Surrogate-model predictions

| Compound | Symmetry | System | Functional | Remark | Result |
|---|---|---|---|---|---|
| zinc-blende GaSb | - | nearest-neighbor pair of chlorine substituting for antimony and beryllium substituting for gallium | surrogate HSE06 | shallow levels aren't counted | +1/0 thermodynamic level (from VBM) 0.56 eV |
| wurtzite AlN | - | complex of a single N vacancy and the Sr_Al substitutional defect at nearest-neighbour separation | ML-predicted HSE06 | shallow levels aren't counted | E(0/-1) − E_VBM 4.63 eV |
| HfZrO4 | Pc | W-on-Hf substitution and B at a site normally held by Hf on neighbouring sites, an ordered alloy | estimated HSE06 | shallow levels aren't counted | ε(-4/-5) − E_V 5.36 eV |
| alpha-quartz SiO2 | - | nearest-neighbor pair of interstitial Li and an As_Si substitution | ML-estimated HSE06 | shallow levels aren't counted | thermodynamic +2/+1 level above the valence band 2.83 eV |